Predictions of a model fitted to DFT (not calculations):

MgHf4(AsO4)6 [Cc], at 300 K by ML-DFT-r2SCAN => median phonon lifetime (heat-carrying modes) 6.9 ps
Sr₅B₆O₁₄(011) surface [P2₁/c] by ML-DFT-r2SCAN => E − E_VBM of occupied surface states 0.398 eV
LaAu6In2 [Immm] by ML-DFT-r2SCAN => negative ratio of transverse to axial strain 0.399
Fm-3m Ir(110) on F-43m ZrCoBi(100) by ML-r2SCAN+rVV10 with HSE06 band edges (remark: this method failed a lab check) => Schottky barrier to the valence band 0.67 eV
SrAgP [P4/nmm] by ML-DFT-r2SCAN => VB1–VB2 splitting 0.001 eV
CaCN₂(112̄0)/SrBi₂Ta₂O₉(100) interface by ML-r2SCAN+rVV10 with HSE06 band edges => CBO (CaCN₂ relative to SrBi₂Ta₂O₉) 2.50 eV
SrPd2Ge2 [I4/mmm] by ML-DFT-r2SCAN => ε2^inter(5 eV) 6.14
K₂SiSe₃ [P1̄] by ML-r2SCAN+rVV10 => ⟨ωph⟩ 157 cm-1